{"compound": "Bi2Ge2O7", "space_group": "Fd-3m", "system": "interstitial Bi", "method": "ML-HSE06", "remark": "further charges may be stable", "(+/0) donor level above the valence band [eV]": 3.05}
{"compound": "sodium beryllium phosphide (NaBe4P3)", "space_group": "Cmcm, No. 63", "system": "vacant phosphorus site (Vac_P)", "method": "ML-r²SCAN with HSE06 band edges", "remark": "further charges may be stable", "(+/0) donor level above the valence band [eV]": 1.44}
{"compound": "silver cadmium indium sulfide (AgCd2InS4)", "space_group": "P-1, No. 2", "system": "tin-for-indium substitution (Sn_In)", "method": "ML-HSE06", "remark": "further charges may be stable", "(+/0) donor level above the valence band [eV]": 1.67}
{"compound": "silver mercury gallium sulfide (AgHg2GaS4)", "space_group": "Pnc2, No. 30", "system": "silicon-for-gallium substitution (Si_Ga)", "method": "ML-HSE06", "remark": "further charges may be stable", "(+/0) donor level above the valence band [eV]": 1.27}
{"compound": "zinc metatitanate (ZnTiO3)", "space_group": "R3c, No. 161", "system": "chlorine-for-oxygen substitution (Cl_O)", "method": "ML-r²SCAN with HSE06 band edges", "remark": "further charges may be stable", "(+/0) donor level above the valence band [eV]": 3.86}
{"compound": "γ-tantalum oxynitride", "system": "cobalt-for-tantalum substitution (Co_Ta)", "method": "ML-r²SCAN with HSE06 band edges", "remark": "further charges may be stable", "(+/0) donor level above the valence band [eV]": 0.67}
{"compound": "Zn2GaPN4", "space_group": "I-4, No. 82", "system": "carbon-for-nitrogen substitution (C_N)", "method": "ML-r²SCAN with HSE06 band edges", "remark": "further charges may be stable", "(+/0) donor level above the valence band [eV]": 0.57}
{"compound": "gallium yttrium nitride (Ga7YN8)", "space_group": "P4_2mc, No. 105", "system": "interstitial nitrogen (N_i)", "method": "ML-HSE06", "remark": "further charges may be stable", "(+/0) donor level above the valence band [eV]": 1.34}
{"compound": "aluminum vanadium oxide (Al3VO6)", "space_group": "P2/c, No. 13", "system": "vacant aluminum site (Va_Al)", "method": "ML-HSE06", "remark": "further charges may be stable", "(+/0) donor level above the valence band [eV]": 0.54}
{"compound": "HfNb3O6", "space_group": "R-3", "system": "O vacancy", "method": "ML-HSE06", "remark": "further charges may be stable", "(+/0) donor level above the valence band [eV]": 0.48}
{"compound": "C16H14N4O4", "space_group": "P-1", "system": "N vacancy", "method": "ML-r²SCAN with HSE06 band edges", "remark": "further charges may be stable", "(+/0) donor level above the valence band [eV]": 0.49}
{"compound": "Bi2Te2Se", "space_group": "R-3m, No. 166", "system": "bromine-for-tellurium substitution (Br_Te)", "method": "ML-HSE06", "remark": "further charges may be stable", "(+/0) donor level above the valence band [eV]": 0.72}
{"compound": "GaSiSb", "space_group": "Pbca, No. 61", "system": "vacant antimony site (Vac_Sb)", "method": "ML-HSE06", "remark": "further charges may be stable", "(+/0) donor level above the valence band [eV]": 0.15}
{"compound": "EuSbO4", "space_group": "P2_1/c, No. 14", "system": "interstitial oxygen (O_i)", "method": "ML-HSE06", "remark": "further charges may be stable", "(+/0) donor level above the valence band [eV]": 0.92}
{"compound": "magnesium beryllium tin arsenide (MgBeSn2As4)", "space_group": "I-4, No. 82", "system": "aluminum-for-beryllium substitution (Al_Be)", "method": "ML-DD-RSH-CAM", "remark": "further charges may be stable", "(+/0) donor level above the valence band [eV]": 1.35}
{"compound": "CaSiO3", "space_group": "P-1", "system": "I on O's site", "method": "ML-HSE06", "remark": "further charges may be stable", "(+/0) donor level above the valence band [eV]": 4.98}